The ML-estimated volume per atom of SrH₁₂Br₂Te₆ at room temperature is 20.6 Å³.